A fitted model's guesses for real and hypothetical materials (not calculations)

Ba29.9La16.1O54 glass; ML-r²SCAN+rVV10 (remark: a learned potential made the glass); material density 5.63 g/cm3